Predictions of a model fitted to DFT (not simulated directly)

Q: What does ML-r2SCAN give for DyZr21Sc3CuSn(10-11) surface [No. 187]?
A: The work function φ is 3.50 eV.

Task: estimate the ML-PBEsol result for ScNi9Sb2(112) surface [No. 123].
Answer: work function φ 4.52 eV

Task: estimate the ML-r2SCAN result for La5Mg5Hg6(112) surface [No. 140].
Answer: work function φ 3.16 eV

Q: What does ML-r2SCAN give for CaPdAl4(130) surface [No. 63]?
A: The work function φ is 3.92 eV.